# Surrogate-model predictions for possibly hypothetical materials

We ran ML-r2SCAN+rVV10 on P-4m2 Si3Ge(112) [diamond structure (110)] on F-43m BeTe(110) (remark: this method failed a lab check) and found that its work of separation is 1.69 J/m².
When CaTc2Zn3 (space group No. 191) is calculated with ML-DFT (r2SCAN), the plasma frequency is 3.69 eV.
We ran ML-r2SCAN with hybrid band edges on an a-Ga0.6Hf0.4O1.9/gallium nitride stack (remark: a learned potential made the glass; this method failed a lab check) and found that its electron barrier is 1.21 eV.
We ran ML-DFT (r2SCAN) on non-crystalline MgO–TiO2–Ta2O5–SiO2 (41.1 mol% MgO, 38.9 mol% TiO2, 11.1 mol% Ta2O5, 8.9 mol% SiO2) (remark: a learned potential made the glass) and found that its formation energy is -2.93 eV/atom.
We ran ML-DFT (r2SCAN) on Ba3Pt7Au8 (space group No. 189) and found that its plasma frequency is 3.19 eV.
We ran ML-DFT (PBEsol) on ScTi3As4 (space group No. 65) and found that its phonon-limited resistivity at 300 K is 28.4 μΩ cm.
When Hg2SiO4 (space group No. 70) is calculated with ML-r2SCAN+rVV10, the formation energy is -1.55 eV per atom.
When the (10-11) surface of Zn5Te4Se (space group P3m1) (from the bulk band edges) is calculated with ML-hybrid DFT (HSE06), the ionization energy is 5.59 eV.
We ran ML-DFT (r2SCAN) on ordered Na0.5Li1.5Ge (space group No. 62) and found that its phonon-limited resistivity at 300 K is 37.4 μΩ cm.
When double perovskite Sm2CoMnO6 is calculated with ML-DFT (r2SCAN), the shear modulus is 82 GPa.
We ran ML-r2SCAN with HSE06 band edges on a Br substitutional on S (Br_S) in AgHg2GaS4 (space group No. 121) (Δμ at the growth limit of lowest defect ΔH_f) (remark: further charges may be stable) and found that its formation energy with Fermi level in mid gap is 0.09 eV.
When Ho2TaCo4Ge5Os (space group No. 72) is calculated with ML-DFT (r2SCAN), the formation energy is -0.47 eV per atom.
When AlSb/Al0.6875Ga0.3125Sb on In0.375Ga0.625Sb(001) is calculated with ML-HSE06 + SOC (remark: this method failed a lab check), the hole barrier from the first layer into the second is -0.16 eV.
We ran ML-r2SCAN+U on huntite-type gadolinium chromium borate and found that its hole mass is 4.5 m_e.
We ran ML-r2SCAN+rVV10 on amorphous Ta52Pt28Al13Si7 oxide (remark: a learned potential made the glass) and found that its Young's modulus is 85 GPa.
We ran ML-r2SCAN+rVV10 with HSE06 band edges on the 1L tin disulfide/cadmium (10-10) interface (remark: this method failed a lab check) and found that its electron barrier is 0.14 eV.